Machine-learning estimates, not calculations

* PbSe(100) (Fm-3m) with a K2S(111) (Fm-3m) overlayer: ML-r2SCAN+rVV10 work of separation 0.4 J/m2
* InSb(110) (F-43m) with a CdCl2(0001) (R-3m) overlayer: ML-r2SCAN+rVV10 work of separation 0.2 J/m2
* BaSnO3(100) (Pm-3m) with a ZrTe2(0001) (P-3m1) overlayer: ML-r2SCAN+rVV10 (remark: this method failed a lab check: work of separation) work of separation 0.4 J/m2
* LaBi(100) (Fm-3m) with an Au(100) (Fm-3m) overlayer: ML-r2SCAN+rVV10 work of separation 1.8 J/m2
* P63mc ZnO(10-10) on I-42d AgAlTe2(101): ML-r2SCAN+rVV10 work of separation 0.9 J/m2
* Pm-3m ScAl3(110) on Pm-3m Ni3Si(110): ML-r2SCAN+rVV10 work of separation 4.5 J/m2
* RbLuO2(10-14) (R-3m) with a Pa(110) (I4/mmm) overlayer: ML-r2SCAN+rVV10 (remark: this method failed a lab check: work of separation) work of separation 1.7 J/m2
* Pm-3m LuPd(110) on Im-3m Ta(100): ML-r2SCAN+rVV10 work of separation 3.1 J/m2
* MgO(100) (Fm-3m) with a MoC(11-20) (P-6m2) overlayer: ML-r2SCAN+rVV10 (remark: this method failed a lab check: work of separation) work of separation 1.4 J/m2
* Pm-3n Nb3Ge(100) on Fm-3m NaF(100): ML-r2SCAN+rVV10 (remark: this method failed a lab check: work of separation) work of separation 0.6 J/m2
* Si3Ge(110) (P-4m2) [diamond structure (100)] with a Rb2S3(010) (Cmc21) overlayer: ML-r2SCAN+rVV10 work of separation 1.4 J/m2
* SrTe(100) (Fm-3m) with a CeO2(111) (Fm-3m) overlayer: ML-r2SCAN+rVV10 work of separation 0.7 J/m2
* Pm-3m HoHg(111) on Fm-3m ZrO2(110): ML-r2SCAN+rVV10 (remark: this method failed a lab check: work of separation) work of separation 2 J/m2
* F-43m ZnS(100) on Pnma SrH2(100): ML-r2SCAN+rVV10 work of separation 1.3 J/m2
* Re(0001) (P63/mmc) with a HoTe(100) (Fm-3m) overlayer: ML-r2SCAN+rVV10 work of separation 2.3 J/m2
* ScAlN2(110) (Pmc21) [wurtzite (10-10)] with a TaS2(0001) (P63/mmc) overlayer: ML-r2SCAN+rVV10 (remark: this method failed a lab check: work of separation) work of separation 0.8 J/m2